Rough figures, taken from calculations and perturbed at random.

The binding energy (positive if they attract) (F_O(-1) + In_Hf(-1) → F_O–In_Hf(-2)) for F on O's site next to In on Hf's site in monoclinic HfO2 (P21/c), according to approximate PBE0, is about 0.97 eV.
Result for a defect pair of a chlorine dopant on a tellurium site and an aluminum dopant on a zinc site (ClTe–AlZn) in zinc telluride ZnTe (remark: the host may rearrange around Al_Zn–Cl_Te(0); Al_Zn–Cl_Te(-2) can rearrange into a lower defect; the host may rearrange around Al_Zn–Cl_Te(-2); Al_Zn–Cl_Te can rearrange into a lower defect), approximate HSE06 hybrid DFT level, transition level below conduction band (0/-2): 0.02 eV.
The table lists the approximate HSE06 hybrid DFT binding energy (positive if they attract) (Y_Al(0) + Zr_Al(-1) + 2 e⁻ → Y_Al–Zr_Al(-3)) for a defect pair of a zirconium dopant on an aluminum site and an yttrium dopant on an aluminum site (ZrAl–YAl) in corundum (Al2O3) (remark: some electrons of Y_Al–Zr_Al(-3) may be the host's own) as about 1.15 eV.
For the binding energy (positive if they attract) (between neutral defects) for a defect pair of a gallium monovacancy and a tin dopant on an indium site (VGa–SnIn) in indium gallium zinc oxide InGaZnO4 (#10, ordered alloy) (remark: the host may rearrange around v_Ga(0); v_Ga can rearrange into a lower defect), the approximate HSE06 hybrid DFT value is 1.09 eV.
Question: For vacancy-mediated nitrogen diffusion on the carbon sublattice in 3C-SiC (q=+1), what is the migration barrier (in all three dimensions) in approximate r2SCAN meta-GGA? Answer: 4.3 eV.
Note on a defect pair of an oxygen monovacancy and an aluminum dopant on a scandium site (VO–AlSc) in C-type Sc2O3: lowest energy found relative to the nearest pair (charge +2, 4.65 Å apart) with approximate r2SCAN meta-GGA is about 0.7 eV.
Entry for diffusion of interstitial tantalum in gallium nitride GaN (q=+3) (remark: In r2SCAN a form with the displaced host atom further from the guest, or the host further rearranged, lies up to 0.2 eV below the lowest compact form): approximate HSE06 hybrid DFT migration barrier (within the (0 0 1) plane) = 1.1 eV.
For a system consisting of lithium in cobalt at 450 K, the approximate r2SCAN meta-GGA segregation energy at the deepest site is about -0.49 eV.
Checked the approximate r2SCAN meta-GGA migration barrier (in all three dimensions) for vacancy-mediated nitrogen diffusion on the selenium sublattice in zinc selenide ZnSe (q=+1) and got about 2.53 eV.
Evaluating the binding energy (positive if they attract) (Fermi level at mid-gap) for Al on Hf's site next to Si on Hf's site in HfO2 (Pca21) with approximate HSE06 hybrid DFT gives about 0.78 eV.
For a defect pair of a nitrogen dopant on an oxygen site and an aluminum dopant on a silicon site (NO–AlSi) in zircon (ZrSiO4) (remark: the host may rearrange around N_O(+4)), the approximate r2SCAN meta-GGA binding energy (positive if they attract) (Al_Si(-1) + N_O(+4) → Al_Si–N_O(+3)) is 4.48 eV.
The table lists the approximate PBE0 transition level above valence band (-2/-4) for a defect pair of a lanthanum monovacancy and a strontium dopant on a lanthanum site (VLa–SrLa) in hexagonal La2O3 (remark: the host may rearrange around Sr_La–v_La(-2)) as 1.88 eV.
Estimated segregation energy from the bulk for As for Si in plane 4 (site 6, with 4 Si as neighbours) at a contact of amorphous Ti0.50Si0.50 on Si, wide sample 6 (approximate r2SCAN (VASP, unrelaxed)): -0.21 eV.
For a defect pair of an oxygen monovacancy and a magnesium dopant on an aluminum site (VO–MgAl) in α-Al2O3, the approximate HSE06 hybrid DFT binding energy (positive if they attract) (Mg_Al(-1) + v_O(+1) → Mg_Al–v_O(0)) is 0.93 eV.
At the approximate r2SCAN meta-GGA level, the partition energy (inside Al0.5Ga0.5As less inside GaAs) for a substitutional Fe impurity (Al or Ga site) at the Al0.5Ga0.5As/GaAs(001) interface (sheet concentration of 1.56×10¹⁴ atoms/cm²) is about -0.12 eV.
With exchange and correlation described by approximate HSE06 hybrid DFT, the transition level below conduction band (+2/0) for a defect pair of an yttrium dopant on a germanium site and an aluminum dopant on a germanium site (YGe–AlGe) in quartz-type GeO2 (remark: Al_Ge–Y_Ge can rearrange into a lower defect; the host may rearrange around Al_Ge–Y_Ge(+2)) is 5.44 eV.
The approximate r2SCAN meta-GGA number for the transition level above valence band (+6/0) of C on O's site next to a vacancy of O in monoclinic ZrO2 (P21/c) (remark: C_O–v_O(+6) may not be converged) is 1.97 eV.
